Machine-learning estimates, not calculations

3C-SiC in F-43m, nearest-neighbor S_Si–B_C pair; ML-predicted HSE06 hybrid DFT; binding energy of the complex (positive = bound) for (B_C–S_Si)[+] formed from B_C[−] + S_Si[2+]: 2.22 eV
BN in F-43m, nearest-neighbor Hf_B–Ga_B pair; surrogate HSE06 hybrid DFT; binding energy of the complex (positive = bound) for (Ga_B–Hf_B)[0] formed from Ga_B[0] + Hf_B[0]: 0.52 eV
beta-Si3N4, nearest-neighbor V_Si–Zn_Si pair; ML-predicted HSE06 hybrid DFT; binding energy of the complex (positive = bound) for (Zn_Si–V_Si)[+] formed from Zn_Si[0] + V_Si[0] + h⁺: 2.02 eV
sapphire (Al2O3), nearest-neighbor Al_i–Ge_Al pair; ML-HSE06 hybrid DFT; binding energy of the complex (positive = bound) for (Ge_Al–Al_i)[2+] formed from Ge_Al[−] + Al_i[3+]: 3.32 eV
monoclinic ZrO2 in P21/c, Sn on Zr's site next to Ti on Zr's site; surrogate HSE06 hybrid DFT (remark: shallow levels aren't counted); (2+/+) defect level above the top of the valence band: 0.19 eV
monoclinic HfO2 in P21/c, nearest-neighbor Cr_i–Sr_Hf pair; ML-HSE06 hybrid DFT; binding energy of the complex (positive = bound) for (Sr_Hf–Cr_i)[+] formed from Sr_Hf[2−] + Cr_i[3+]: 1.94 eV
hexagonal La2O3, nearest-neighbor Sr_La–Cl_O pair; surrogate HSE06 hybrid DFT; binding energy of the complex (positive = bound) for (Cl_O–Sr_La)[−] formed from Cl_O[0] + Sr_La[−]: 0.34 eV
α-quartz GeO2 in P3121, nearest-neighbor Co_i–Cl_i pair; estimated HSE06 hybrid DFT; binding energy of the complex (positive = bound) for (Cl_i–Co_i)[3+] formed from Cl_i[+] + Co_i[2+]: -1.14 eV
α-quartz SiO2, nearest-neighbor Be_Si–Al_Si pair; estimated HSE06 hybrid DFT (remark: shallow levels aren't counted); (+/0) defect level above the top of the valence band: 0.42 eV
ZrHfO4 in Pc, nearest-neighbor Ga_Hf–B_Hf pair, atomically ordered alloy; ML-estimated HSE06 hybrid DFT; binding energy of the complex (positive = bound) for (B_Hf–Ga_Hf)[2−] formed from B_Hf[−] + Ga_Hf[−]: 0.31 eV
cubic Sc2O3 in Ia-3, nearest-neighbor Cu_i–Nb_Sc pair; ML-estimated HSE06 hybrid DFT (remark: shallow levels aren't counted); (4+/3+) defect level above the top of the valence band: 1.62 eV
zinc-blende GaAs in F-43m, F on As's site next to Te on As's site; surrogate HSE06 hybrid DFT (remark: shallow levels aren't counted); (3+/+) defect level below the bottom of the conduction band: 1.06 eV
monoclinic Ga2O3, nearest-neighbor O_i–Li_i pair; ML-predicted HSE06 hybrid DFT; binding energy of the complex (positive = bound) for (Li_i–O_i)[2+] formed from Li_i[+] + O_i[+]: -0.18 eV
AlN, nearest-neighbor Zn_Al–As_N pair; ML-HSE06 hybrid DFT; binding energy of the complex (positive = bound) for (As_N–Zn_Al)[−] formed from As_N[0] + Zn_Al[−]: 0.24 eV
C-type Y2O3, nearest-neighbor O_i–Ag_Y pair; estimated HSE06 hybrid DFT (remark: shallow levels aren't counted); (+/0) defect level above the top of the valence band: 0.85 eV
bixbyite In2O3, migration of the tungsten interstitial, q = +4; estimated r2SCAN meta-GGA; migration barrier: 1.64 eV
GaP, nearest-neighbor Cu_Ga–Cl_P pair; estimated HSE06 hybrid DFT (remark: shallow levels aren't counted); (+/0) defect level above the top of the valence band: 0.08 eV
2H-WS2 in P63/mmc, Al on W's site next to Y on W's site; ML-HSE06 hybrid DFT; binding energy of the complex (positive = bound) for Fermi level in the middle of the gap: -0.11 eV
ZnTe, migration of the zirconium interstitial, q = +4; estimated r2SCAN meta-GGA; migration barrier: 1.71 eV
ZnSe, migration of the phosphorus interstitial, q = -1; ML-predicted HSE06 hybrid DFT; migration barrier: 0.93 eV
AlAs, nearest-neighbor Fe_i–Mg_Al pair; estimated HSE06 hybrid DFT (remark: shallow levels aren't counted); (0/−) defect level above the top of the valence band: 1.48 eV
ordered crystalline ZnGaInO4, migration of the tantalum interstitial, q = +3; ML-r2SCAN meta-GGA; migration barrier: 1.17 eV
ZnO, migration of the rhenium interstitial, q = +4; ML-predicted r2SCAN meta-GGA; migration barrier: 1.41 eV
2H-MoS2 in P63/mmc, F on S's site next to Sc on Mo's site; ML-predicted HSE06 hybrid DFT; binding energy of the complex (positive = bound) for (F_S–Sc_Mo)[2−] formed from F_S[0] + Sc_Mo[2−]: 1.07 eV